Estimated by a model fitted to DFT

According to ML-estimated r²SCAN+rVV10, the PdSi(101)/Ta4N5(100) interface has a work per unit area to separate the interface into two free surfaces of 2.21 J m⁻².
At the ML-estimated r²SCAN+rVV10 level, the NiSb2(101)/AlSb(100) interface (remark: this method failed a lab check: work of separation) shows a work per unit area to separate the interface into two free surfaces of 1.25 J m⁻².
At the ML-estimated r²SCAN+rVV10 level, the Cu6Sn5(001)/LiGa(111) interface shows a work per unit area to separate the interface into two free surfaces of 1.49 J m⁻².
According to ML-estimated r²SCAN+rVV10, Fm-3m PtSn2(111) on P6/mmm VB2(10-11) has a work per unit area to separate the interface into two free surfaces of 1.52 J m⁻².
At the ML-estimated r²SCAN+rVV10 level, I4/mmm ZrH2(101) on Fm-3m ScS(100) shows a work per unit area to separate the interface into two free surfaces of 0.98 J m⁻².
At the ML-estimated r²SCAN+rVV10 level, R32 Ni3Se2(01-12) on P4/nmm BaHfN2(001) (remark: this method failed a lab check: work of separation) shows a work per unit area to separate the interface into two free surfaces of 0.67 J m⁻².
At the ML-estimated r²SCAN+rVV10 level, the TmIn3(100)/NiS(11-20) interface shows a work per unit area to separate the interface into two free surfaces of 2.19 J m⁻².
At the ML-estimated r²SCAN+rVV10 level, Pnma YCuS2(001) on R-3m Sr2NI(0001) shows a work per unit area to separate the interface into two free surfaces of 0.85 J m⁻².
At the ML-estimated r²SCAN+rVV10 level, the Zr5Te4(110)/CdTe(110) interface (remark: this method failed a lab check: work of separation) shows a work per unit area to separate the interface into two free surfaces of 0.46 J m⁻².
At the ML-estimated r²SCAN+rVV10 level, the hexagonal Co(10-11)/CuAlTe2(103) interface (remark: this method failed a lab check: work of separation) shows a work per unit area to separate the interface into two free surfaces of 2.1 J m⁻².
At the ML-estimated r²SCAN+rVV10 level, Pb(001) deposited on α-MoB-structured MoB(110) (remark: this method has passed no lab check, and failed one on pairs that react) shows a reversible work per unit area to separate the interface into two free surfaces of 1.63 J m⁻².
According to ML-estimated r²SCAN+rVV10, the ZnAl2O4(100)/PtP2(100) interface has a work per unit area to separate the interface into two free surfaces of 2.14 J m⁻².
According to ML-estimated r²SCAN+rVV10, Ca(001) on MoN(0001) (δ-MoN structure) (remark: this method has passed no lab check, and failed one on pairs that react) has a reversible work per unit area to separate the interface into two free surfaces of 3.02 J m⁻².
According to ML-estimated r²SCAN+rVV10, the LaMg2(110)/FePt(001) interface has a work per unit area to separate the interface into two free surfaces of 3.41 J m⁻².
At the ML-estimated r²SCAN+rVV10 level, P63/mmc Zr(0001) on P42/mnm CrO2(100) shows a work per unit area to separate the interface into two free surfaces of 5.29 J m⁻².
At the ML-estimated r²SCAN+rVV10 level, the Pd2Ge(11-21)/PaIr3(111) interface shows a work per unit area to separate the interface into two free surfaces of 3.48 J m⁻².